Task: estimate the ML-DFT (r2SCAN) result for Rh17S15 in Pm-3m.
Answer: resistivity times mean free path 32.5 ×10⁻¹⁶ Ω m²